Estimates for ideal, clean interfaces

Crystal & Method & Remark & Work of separation per unit area [J/m2] \\
\hline
rhombohedral PtCoO$_2$(0001)/hexagonal NbSe$_2$(0001) & estimated r2SCAN+rVV10 & - & 3.01 \\
rhombohedral RbErS$_2$(10-11)/tetragonal ZnF$_2$(100) & estimated r2SCAN+rVV10 & - & 0.84 \\
cubic Co$_2$FeAl(111)/cubic Al(100) & estimated r2SCAN+rVV10 & - & 4.18 \\
cubic Al(111)/orthorhombic Cu$_2$CdSiS$_4$(010) & estimated r2SCAN+rVV10 & this method failed a lab check: work of separation & 0.77 \\
Pbam Bi2Al4O9(100) on F-43m CuBr(110) & estimated r2SCAN+rVV10 & - & 0.79 \\
hexagonal Ti$_3$Al(0001)/cubic VN(100) & estimated r2SCAN+rVV10 & - & 3.49 \\
Im-3m Nb(110) on P63mc InN(10-10) & estimated r2SCAN+rVV10 & this method failed a lab check: work of separation & 3.23 \\
hexagonal Be(0001)/rhombohedral RbSmO$_2$(0001) & estimated r2SCAN+rVV10 & this method failed a lab check: work of separation & 0.46 \\
hexagonal Pm(0001)/hexagonal In$_2$Se$_3$(10-10) & estimated r2SCAN+rVV10 & this method failed a lab check: work of separation & 2.44 \\
cubic Co$_2$FeAl(110)/tetragonal AgGaS$_2$(101) & estimated r2SCAN+rVV10 & this method failed a lab check: work of separation & 1.84 \\
Fm-3m MnS(100) on Pbca ZnAs(010) & estimated r2SCAN+rVV10 & - & 0.68 \\
tetragonal NbP(101)/cubic PdGa(111) & estimated r2SCAN+rVV10 & - & 3.05 \\
TiSi$_2$(001) (Fddd)/cubic Au(100) & estimated r2SCAN+rVV10 & - & 2.86 \\
P-3m1 SrMg2Sb2(10-11) on P42/mnm ZnF2(101) & estimated r2SCAN+rVV10 & - & 0.94 \\
P4132 Mo3Al2C(110) on Pnma Ni2Ge(100) & estimated r2SCAN+rVV10 & - & 3.62 \\
Cmcm TaB(010) on I41/amd ScVO4(100) & estimated r2SCAN+rVV10 & this method failed a lab check: work of separation & 2.77 \\
cubic V(100)/tetragonal OsAl$_2$(001) & estimated r2SCAN+rVV10 & this method failed a lab check: work of separation & 3.18 \\
tetragonal TaRu(101)/tetragonal BAsO$_4$(100) & estimated r2SCAN+rVV10 & this method failed a lab check: work of separation & 2.87 \\
hexagonal Ru(10-11)/rhombohedral Ti$_2$O$_3$(0001) & estimated r2SCAN+rVV10 & - & 2.78 \\
tetragonal Zr$_2$Ni(101)/hexagonal ZnO(10-10) & estimated r2SCAN+rVV10 & this method failed a lab check: work of separation & 2.96 \\
tetragonal ZnP$_2$(001)/cubic AlP(110) & estimated r2SCAN+rVV10 & - & 0.64 \\
Pbcn Rh2O3(010) on Fm-3m GeTe(110) & estimated r2SCAN+rVV10 & - & 1.35 \\
tetragonal Pt$_2$Si(100)/tetragonal BiOCl(001) & estimated r2SCAN+rVV10 & this method failed a lab check: work of separation & 0.43 \\
cubic TbAs(100)/orthorhombic LaYO$_3$(001) & estimated r2SCAN+rVV10 & this method failed a lab check: work of separation & 1.05 \\